Machine-learning estimates.

Formula & Symmetry & Method & Interband imaginary permittivity ε″ at 0.5 eV \\
\hline
BaCuAu$_4$Ga$_2$ & R$\bar{3}$m & ML-r2SCAN & 50 \\